Machine-learning estimates, not calculations

At the ML-estimated r2SCAN+rVV10 level, AgLaOS (001)/Co3O4 (100) shows a work of separation of 2.17 J/m². According to ML-estimated r2SCAN+rVV10, Ti5Si3 (10-11)/MgI2 (0001) (remark: this method failed a lab check: work of separation) has a work of separation of 0.48 J/m². According to ML-estimated r2SCAN+rVV10, Ni3Ge (110)/SrF2 (111) (remark: this method failed a lab check: work of separation) has a work of separation of 0.94 J/m². At the ML-estimated r2SCAN+rVV10 level, BaS (100)/Ag2O (110) shows a work of separation of 1.22 J/m². According to ML-estimated r2SCAN+rVV10, MoSi2 (001)/Mg2Si (111) (remark: this method failed a lab check: work of separation) has a work of separation of 1.4 J/m². According to ML-estimated r2SCAN+rVV10, Ir2Si (010)/HoS (100) has a work of separation of 2.29 J/m². At the ML-estimated r2SCAN+rVV10 level, MnAs (10-10)/V (100) shows a work of separation of 3.19 J/m². According to ML-estimated r2SCAN+rVV10, R-3m PdCoO2(0001) on Cmc21 Ge2ON2(100) (remark: this method failed a lab check: work of separation) has a work of separation of 3.15 J/m². At the ML-estimated r2SCAN+rVV10 level, Nb5N6 (0001)/Cu (100) shows a work of separation of 2.2 J/m². According to ML-estimated r2SCAN+rVV10, Ta5Si3 (211)/BiI3 (0001) (remark: this method failed a lab check: work of separation) has a work of separation of 0.84 J/m². At the ML-estimated r2SCAN+rVV10 level, CoSn2 (101)/Ru (10-10) shows a work of separation of 3.28 J/m². According to ML-estimated r2SCAN+rVV10, P212121 Ag2SiO3(011) on F-43m GaN(110) has a work of separation of 1.89 J/m². At the ML-estimated r2SCAN+rVV10 level, NbB2 (11-20)/BaH2 (001) (remark: this method failed a lab check: work of separation) shows a work of separation of 1.33 J/m². At the ML-estimated r2SCAN+rVV10 level, Ru2Si (010)/Nb3Te4 (10-10) shows a work of separation of 2.1 J/m². According to ML-estimated r2SCAN+rVV10, hexagonal C (0001)/VP (10-10) has a work of separation of 0.35 J/m². According to ML-estimated r2SCAN+rVV10, β-W (100)/Pa (101) has a work of separation of 4.97 J/m².